Estimates, from a fitted model

# ML-estimated unit-cell parameter c [angstroms]; ML-estimated volume per atom V₀ [Å³ per atom]; ML-estimated thermal conductivity [W/(cm K)]; ML-estimated bulk modulus [GPa]
La3CrSeS3O6 (space group P63/m) = 7.92 17.23 0.018 82
EuCuTeF (space group P4/nmm) = 8.83 20.4 0.016 57
FeNiSn (space group P63/mmc) = 5.50 14.91 0.21 124
Li2.6Fe0.4N (space group P6/mmm) = 4.991 10.95 0.076 55
BaY3InO7 (space group P63) = 9.98 14.68 0.018 132
LaCu3.25Ga8.75 (space group I4/mmm) = 9.80 16.60 0.33 90
CeP2Ru2 (space group I4/mmm) = 10.35 16.45 0.10 115
La0.95Tb0.05RuSi3 (space group I4mm) = 10.32 18.00 0.18 117
CaSnF6 (space group R-3) = 15.21 16.78 0.034 7.5
stillwellite PrSiBO5 = 6.39 11.25 0.035 149
Ca4Fe2N4O (space group P4/ncc) = 9.87 14.85 0.048 92
Al2.97CrS0.03 (space group I4/mmm) = 8.58 14.49 0.14 109
K3BO3 (space group P63/m) = 6.52 17.24 0.017 37.3
DyScGe (space group I4/mmm) = 11.70 22.9 0.060 75
BaZr0.95La0.05O3 (space group I4/mcm) = 10.75 14.96 0.045 152
SrCo0.9Ni1.1P2 (space group I4/mmm) = 11.23 16.84 0.18 80